{"compound": "Cr2SrO6", "space_group": "C2/m", "method": "ML-r2SCAN+U", "shear modulus [GPa]": 26}
{"compound": "InAl2Nb3Ti3O18", "space_group": "Cmmm", "method": "ML-r²SCAN", "predicted band gap [eV]": 2.3}
{"compound": "Sb(0001) on YB-ended YB2(11−21) (aluminium diboride structure)", "method": "ML-r2SCAN+rVV10", "remark": "this method failed a lab check", "work of separation [J/m²]": 1.4}
{"compound": "lithium amide (LiNH2)", "space_group": "Fddd", "system": "(111) slab, from the bulk band edges", "method": "ML-HSE", "ionization energy [eV]": 5.3}
{"compound": "AlTi4N3 (0001) on top of BeSe (110), fit 2", "method": "ML-r2SCAN+rVV10 with HSE06 band edges", "remark": "this method failed a lab check", "electron barrier [eV]": 0.9}
{"compound": "antiperovskite AlLa3C", "method": "ML-r2SCAN, quasi-harmonic to first order", "mean linear thermal expansion at 300 K by r2SCAN [10⁻⁶/K]": 8}
{"compound": "film of Pt (111) on cubic CdS (111)A, fit 2", "method": "ML-r2SCAN+rVV10", "remark": "this method failed a lab check", "work of separation [J/m²]": 1.9}
{"compound": "Zn5Ni3", "space_group": "Cmmm", "method": "ML-r²SCAN", "predicted band gap [eV]": 0.0}
{"compound": "Ac2Ca3N4", "space_group": "Pnnm", "system": "point defect C_N", "method": "ML-HSE", "remark": "further charges may be stable", "transition level above valence band (+1/0) [eV]": 0.5}
{"compound": "Al2InYTe6", "space_group": "Pmc21", "system": "(100) slab", "method": "ML-r²SCAN", "ionization energy [eV]": 5.5}
{"compound": "In2Pt8Mg", "space_group": "Immm", "method": "ML-r2SCAN, quasi-harmonic to first order", "mean linear thermal expansion at 300 K by r2SCAN [10⁻⁶/K]": 11}
{"compound": "ordered BaSi0.4Ge0.6Pt2", "space_group": "I4/mcm", "method": "ML-HSE", "predicted band gap [eV]": 0.0}
{"compound": "Y5Ge3", "space_group": "I4/mcm", "system": "(111) slab", "method": "ML-r²SCAN", "work function [eV]": 3.2}
{"compound": "Mo4W4V3", "space_group": "C2/m", "method": "ML-r²SCAN", "shear modulus [GPa]": 115}
{"compound": "MgAl2O4 (001)–Os (0001) interface", "method": "ML-r2SCAN+rVV10 with HSE06 band edges", "electron barrier [eV]": 3.7}
{"compound": "stannite SnHgCu2S4", "system": "point defect F_S, defect formation energy minimized over growth conditions", "method": "ML-r2SCAN with HSE06 band edges", "remark": "further charges may be stable", "formation energy with Fermi level in mid gap [eV]": 0.9}